Machine-learning estimates for materials that may not exist:

Calculations on BiLaO3 [No. 63] with ML-DFT-HSE06 yield a birefringence of 0.101.

Calculations on Tl2TeF4 [No. 14] with ML-DFT-HSE06 yield a birefringence of 0.145.

Calculations on GeH13C9N3O9 [No. 157] with ML-DFT-r2SCAN yield a birefringence of 0.158.

With ML-HSE06+D3, of the electrons alone, at long wavelengths, we obtain for CdSrFr2At6 [No. 164] a birefringence of 0.023.

Calculations on MgBiNaCl6 [No. 163] with ML-r2SCAN and r2SCAN+rVV10 yield a birefringence of 0.150.

With ML-HSEsol, of the electrons alone, at long wavelengths, we obtain for ordered Mg0.5Cd0.5Se [No. 115] a birefringence of 0.011.

Calculations on Ag7NbTaK21O18 [No. 1] with ML-DFT-r2SCAN yield a birefringence of 0.043.

Calculations on Bi6Sb9As5O15 [Pc] with ML-DFT-r2SCAN yield a birefringence of 0.266.

Calculations on Ca2FeSbS6 [P21/c] with ML-r2SCAN+U and HSE06 yield a birefringence of 0.115.

With ML-r2SCAN and r2SCAN+rVV10, we obtain for MgZnS2 [P3m1] a birefringence of 0.021.

With ML-DFT-HSE06, we obtain for NbLuO4 [No. 88] a birefringence of 0.083.

Calculations on Bi2GeO5 [No. 75] with ML-HSEsol, of the electrons alone, at long wavelengths yield a birefringence of 0.058.

Calculations on V7O13 [No. 1] with ML-HSE06, on the structure from r2SCAN+U, of the electrons alone, at long wavelengths yield a birefringence of 0.361.

With ML-DFT-r2SCAN, we obtain for ordered Mg0.75Hg0.25S [No. 215] a birefringence of 0.010.

With ML-DFT-HSE06, we obtain for HfTe2F8 [No. 12] a birefringence of 0.371.

With ML-DFT-r2SCAN, we obtain for alpha-UOF4 a birefringence of 0.058.

With ML-r2SCAN, of the electrons alone, at long wavelengths, we obtain for Zr2ON2 [No. 1] a birefringence of 0.159.

Calculations on ZrSrF6 [No. 225] with ML-r2SCAN, of the electrons alone, at long wavelengths yield a birefringence of 0.000.

Calculations on Ag2SiS2Se [Cmc21] with ML-DFT-r2SCAN yield a birefringence of 0.148.

With ML-r2SCAN and HSE06, we obtain for CuNaPO4 [No. 64] a birefringence of 0.100.

With ML-DFT-HSE06, we obtain for TiNaOF3 [No. 14] a birefringence of 0.268.

With ML-DFT-HSE06, we obtain for K2S [No. 62] a birefringence of 0.018.

With ML-DFT-HSE06, we obtain for AuAlTe2 [Ibam] a birefringence of 0.359.

With ML-DFT-HSE06, we obtain for InK3C2O7 [No. 194] a birefringence of 0.074.